Values estimated by a neural network for real and hypothetical materials (not simulated directly)

ML-HSE06 run on Cu6PtO8 [P-3, no. 147] finished: estimated VBM–CBM gap = 2.56 eV
ML-HSE06 run on Li5BiO5 [C2/m, no. 12] finished: estimated VBM–CBM gap = 3.19 eV
ML-HSE06 run on Ge3In2F12 [P2_1, no. 4] finished: estimated VBM–CBM gap = 4.76 eV
ML-HSE06 run on Cu2MgSnTe4 [P-62m, no. 189] finished: estimated VBM–CBM gap = 0.13 eV
ML-HSE06 run on K2Ba3Na2Pb3Se5S3 [P4/mmm, no. 123] finished: estimated VBM–CBM gap = 1.19 eV
ML-HSE06 run on ScNiGa5 [P4/mmm, no. 123] finished: estimated VBM–CBM gap = 0.00 eV
ML-HSE06 run on MgAl2TiN4 [Pc, no. 7] finished: estimated VBM–CBM gap = 4.50 eV
ML-HSE06 run on Y2HfP3 [P-3m1] finished: estimated VBM–CBM gap = 0.00 eV
ML-HSE06 run on ZrSnSi2Te6 [P312] finished: estimated VBM–CBM gap = 0.98 eV
ML-HSE06 run on Pb2ScOsO6 [C2/m, no. 12] finished: estimated VBM–CBM gap = 1.10 eV
ML-DD-r2SCANH with spin-orbit coupling run on C15H18NOP [P21] finished: estimated VBM–CBM gap = 6.24 eV
ML-HSE06 run on Lu2(CN2)3 [C2/m, no. 12] finished: estimated VBM–CBM gap = 3.60 eV
ML-HSE06 run on K2RhO4 [C2/m] finished: estimated VBM–CBM gap = 1.62 eV
ML-HSE06 run on LiAg3ZrTe4 [P-43m, no. 215] finished: estimated VBM–CBM gap = 2.30 eV
ML-HSE06 run on Ba3TaN [P63/mmc] finished: estimated VBM–CBM gap = 0.00 eV
ML-HSE06 run on TiNF [Pmmn, no. 59] finished: estimated VBM–CBM gap = 1.57 eV
ML-HSE06+D3 run on CaI2 [P-3m1, no. 164] finished: estimated VBM–CBM gap = 4.52 eV
ML-HSE06 run on KMoH2Cl8 [P-1, no. 2] finished: estimated VBM–CBM gap = 1.44 eV
ML-HSE06 run on RbNaCaSiS4 [Cc, no. 9] finished: estimated VBM–CBM gap = 4.22 eV
ML-HSE06 run on AgHfS2 [P3m1] finished: estimated VBM–CBM gap = 0.00 eV
ML-HSE06 run on HfTiMn3Se3O6 [P-3m1, no. 164] finished: estimated VBM–CBM gap = 0.00 eV
ML-HSE06 run on BaAl2Cl8 [P2/c, no. 13] finished: estimated VBM–CBM gap = 6.87 eV
ML-HSEsol run on Li5In5Te4O6 [P-1, no. 2] finished: estimated VBM–CBM gap = 1.66 eV
ML-HSE06 run on HgMnH2Cl8 [C2/m, no. 12] finished: estimated VBM–CBM gap = 1.77 eV